Estimated by a model fitted to DFT

ML-HSE06 run on polar orthorhombic hafnium(IV) oxide (space group No. 29), Nb at the Hf position adjacent to C at the Hf position (remark: shallow levels aren't counted) finished: double acceptor level (-2/-1) above Ev = 4.3 eV